Predictions of a model fitted to DFT for real and hypothetical materials (not calculations)

We ran ML-r2SCAN+U+rVV10 on Mg2CoI6 (P-31m) and found that its me* in the ab plane is 10.2 m_e.